Machine-learning estimates for known or invented materials (not simulated directly).

Q: What does ML-DFT-r2SCAN give for trigonal PdTlSbO6 in P312?
A: The hole mass is 3.00 m_e.

Q: What does ML-r2SCAN+rVV10 give for triclinic Zn2Cd2TeS3 in P-1?
A: The hole mass is 0.68 m_e.

Q: What does ML-DFT-r2SCAN give for orthorhombic NpBa2O3N in Immm?
A: The hole mass is 3.07 m_e.

Q: What does ML-r2SCAN+rVV10 give for tetragonal Np2O2IBr in P4mm?
A: The hole mass is 11.0 m_e.

Task: estimate the ML-r2SCAN+rVV10 result for monoclinic Nb2BAsSe5S5 in Pm.
Answer: hole mass 1.59 m_e

Q: What does ML-DFT-r2SCAN give for NaSr2TcH6 in Fm-3m?
A: The hole mass is 8.3 m_e.

Task: estimate the ML-DFT-r2SCAN result for tetragonal Ge2SO6 in P42/mnm.
Answer: hole mass 1.39 m_e

Q: What does ML-r2SCAN+rVV10 give for rhombohedral Pu3CeTl4S8 in R-3m?
A: The hole mass is 17.3 m_e.

Task: estimate the ML-DFT-r2SCAN result for cubic Ga3Na4Si3O12Cl in P-43n.
Answer: hole mass 25.8 m_e

Task: estimate the ML-r2SCAN+rVV10 result for monoclinic C17H12Y2O3 in Cc.
Answer: hole mass 8.3 m_e

Task: estimate the ML-r2SCAN+rVV10 result for triclinic Bi4CsFr2P2Cl21 in P1.
Answer: hole mass 6.4 m_e

Q: What does ML-DFT-r2SCAN give for tetragonal ZnLiFrPo2 in I-4m2?
A: The hole mass is 0.68 m_e.